Surrogate-model predictions

With surrogate HSE06, we obtain for the (F_O–Coᵢ) defect complex in o-hafnium(IV) oxide [Pca2₁, no. 29] (remark: shallow levels aren't counted) a transition level ε(3−/4−) measured down from the CBM of 0.2 eV.
Calculations on the (Ca_Al–O_Al) defect complex in α-aluminum(III) oxide [R3̄c, no. 167] with ML-estimated HSE06 (remark: shallow levels aren't counted) yield a transition level ε(2−/3−) measured from the VBM of 5.35 eV.
With ML-HSE06, we obtain for the (V_S–Crᵢ) defect complex in 2H-moly disulfide [P6₃/mmc, no. 194] an association energy (positive if bound) for (V_S-Crᵢ)¹⁺ formed from V_S⁰ + Crᵢ¹⁺ of 1.87 eV.
With ML-estimated HSE06, we obtain for Li on Y's site next to interstitial N in cubic Y2O3 [Ia-3] an association energy (positive if bound) for (Li_Y-Nᵢ)¹⁺ formed from Li_Y¹⁻ + Nᵢ²⁺ of 2.96 eV.
Calculations on Cu on Zr's site next to interstitial F in monoclinic ZrO2 [P21/c] with ML-HSE06 yield an association energy (positive if bound) for Fermi level at the host's own trapped hole's level of 0.72 eV.
With estimated HSE06, we obtain for beryllium diffusing interstitially in cubic SiGe [F4̄3m, no. 216] (ordered zinc-blende, net charge 0) a migration barrier of 0.66 eV.
With ML-r2SCAN, we obtain for yttrium diffusing interstitially in hexagonal aluminium nitride (AlN) [P6₃mc, no. 186] (wurtzite, triply positive) a migration barrier of 1.46 eV.
With ML-HSE06, we obtain for interstitial Ga next to interstitial Ga in wurtzite GaN [P63mc] (remark: shallow levels aren't counted) a transition level ε(2+/1+) measured from the VBM of 2.78 eV.